A fitted model's guesses for known or invented materials (not calculations)

With ML-DFT (r2SCAN), we obtain for Pt alloyed with Sr (T = 700 K) a GB segregation free energy of -1.48 eV.
Calculations on Br in Au at 800 K with ML-DFT (r2SCAN) yield a GB segregation free energy of -0.54 eV.
With ML-DFT (r2SCAN), we obtain for Co alloyed with Tl (T = 850 K) a GB segregation free energy of -0.91 eV.
With ML-DFT (r2SCAN), we obtain for Pt alloyed with Y (T = 800 K) a GB segregation free energy of -0.68 eV.
Calculations on Br in Mo at 400 K with ML-DFT (r2SCAN) yield a GB segregation free energy of -1.82 eV.
Calculations on Al in Ru at 550 K with ML-DFT (r2SCAN) yield a GB segregation free energy of -0.37 eV.
With ML-DFT (r2SCAN), we obtain for Al alloyed with H (T = 400 K) a GB segregation free energy of -0.23 eV.
Calculations on Al alloyed with Ir (T = 800 K) with ML-DFT (r2SCAN) yield a GB segregation free energy of -0.62 eV.